# Properties predicted by machine learning for known or invented materials (not calculations)

[an ML model of a learned potential] amorphous Sc-Mg-Si-Al-O-N (cation ratio Sc:Mg:Si:Al = 35:31:27:7, N/(N+O) = 0.1): density = 3.16 g/cm³
[an ML model of a learned potential] amorphous La43Ir38Si19 oxide: density = 5.58 g/cm³
[an ML model of a learned potential] amorphous As–Te–S (16 at.% As, 11 at.% Te and 73 at.% S): density = 2.91 g/cm³
[an ML model of a learned potential] amorphous Si0.39Al0.37Y0.24Ox: density = 3.22 g/cm³
[an ML model of a learned potential] amorphous Ge–As–S (6 at.% Ge, 11 at.% As and 83 at.% S): density = 2.31 g/cm³
[an ML model of a learned potential] amorphous Sb–Se–S (7 at.% Sb, 66 at.% Se and 27 at.% S): density = 3.76 g/cm³
[an ML model of a learned potential] amorphous Al0.47Ta0.35Si0.18Ox: density = 4.53 g/cm³
[an ML model of a learned potential] amorphous Si–As–Sb–Te–Se (35 at.% Si, 20 at.% As, 10 at.% Sb, 31 at.% Te and 4 at.% Se): density = 4.47 g/cm³
[an ML model of a learned potential] amorphous Si–Se–S (8 at.% Si, 82 at.% Se and 10 at.% S): density = 3.65 g/cm³
[an ML model of a learned potential] amorphous Al0.43La0.34Mg0.14Si0.09Ox: density = 4.28 g/cm³
[an ML model of a learned potential] amorphous Si-Ta-Al-O-N (cation ratio Si:Ta:Al = 62:20:18, N/(N+O) = 0.31): density = 3.84 g/cm³
[an ML model of a learned potential] amorphous Si0.52Sc0.36La0.12Ox: density = 3.35 g/cm³
[an ML model of a learned potential] amorphous Y-Si-Mg-Ti-O-N (cation ratio Y:Si:Mg:Ti = 34:31:28:7, N/(N+O) = 0.31): density = 3.88 g/cm³
[an ML model of a learned potential] amorphous Mg56Al29Ta15 oxide: density = 4.21 g/cm³
[an ML model of a learned potential] amorphous Si0.53Ta0.35Y0.12Ox: density = 4.33 g/cm³
[an ML model of a learned potential] amorphous Sb–Te–Se–S (19 at.% Sb, 24 at.% Te, 29 at.% Se and 28 at.% S): density = 4.67 g/cm³